orthorhombic YbNaSe₂ (Amm2, no. 38) by ML-r²SCAN+rVV10 => bulk modulus of elasticity 41 GPa
monoclinic C₁₀H₂Ag₄S₈ (P2₁/c, no. 14) by ML-r²SCAN+rVV10 => second-order elastic constant C66 11.3 GPa
rhombohedral ZrSc₂CaO₆ (R3, no. 146) by ML-r2SCAN => largest frequency gap in the phonon band structure 21 cm⁻¹
Ag(001) deposited on Nb₂C(011̄2) (anti-CdI2 structure) by ML-r²SCAN+rVV10 => equilibrium interfacial distance d0 1.87 angstrom